Neural-network predictions for materials that may not exist

HfTaNi [Amm2], (111) surface | ML-r²SCAN | surface energy 2.43 J/m2
BaBi2 [P21/m], (100) surface | ML-r2SCAN+rVV10 | surface energy 0.56 J/m2
PbZrS3 [Pnma], (010) surface | ML-r²SCAN | surface energy 0.38 J/m2
(010) Ag3 Li1 Sr4 surface [Pmm2] | ML-r²SCAN | surface energy 0.46 J/m2
CsC₈ (cesium graphite) [P6/mmm], (0001) surface | ML-r²SCAN | surface energy 0.15 J/m2
(001) Ge1 Pt3 Se5 surface [Pnma] | ML-r2SCAN+rVV10 | surface energy 0.48 J/m2
Ag2InAlO4 [C2/m], (40-1) surface | ML-r²SCAN | surface energy 0.83 J/m2
BaRu2Ir8 [R-3], (0001) surface | ML-r²SCAN | surface energy 1.10 J/m2
(111) Mo1 U1 surface [Pm3̄m] | ML-PBEsol | surface energy 2.37 J/m2
(0001) Ba1 N4 Zr3 surface [R3̄m] | ML-r²SCAN | surface energy 0.70 J/m2
(302̄) Ni1 Rh1 V1 Zn1 surface [P1̄] | ML-r²SCAN | surface energy 2.05 J/m2
Ni2AlTe [P4/nmm], (001) surface | ML-r²SCAN | surface energy 0.09 J/m2
(101) Bi2 O7 V2 surface [Cc] | ML-r2SCAN+U | surface energy 0.66 J/m2
(101) Co4 Ta1 Zn3 surface [I4/mmm] | ML-r²SCAN | surface energy 2.26 J/m2
(021) Cu6 Ga1 Zn5 surface [Cmmm] | ML-r²SCAN | surface energy 1.38 J/m2
Mg2Fe3Sn2Pd3 [P4mm], (001) surface | ML-r²SCAN | surface energy 0.99 J/m2
B5Al3N [P63/mcm], (21-31) surface | ML-r²SCAN | surface energy 1.60 J/m2
(100) Ge6 Sb5 Y5 surface [I4/mcm] | ML-r²SCAN | surface energy 0.77 J/m2
Ca3Pa2Al4Cu6Ge6 [I4/mmm], (001) surface | ML-r²SCAN | surface energy 0.92 J/m2
MgNi4S5 [I4/mmm], (116) surface | ML-r2SCAN+rVV10 | surface energy 0.91 J/m2
(110) Ag1 B1 Cu2 Se4 surface [I4̄2m] | ML-r2SCAN+rVV10 | surface energy 0.50 J/m2
(001) Cu4 O3 Sr1 surface [I4₁/amd] | ML-r²SCAN | surface energy 0.77 J/m2
(110) Cr2 N1 Sc4 surface [I4/mmm] | ML-r²SCAN | surface energy 1.43 J/m2
Gd14O20Se [P-3], (12-31) surface | ML-r2SCAN+U | surface energy 0.96 J/m2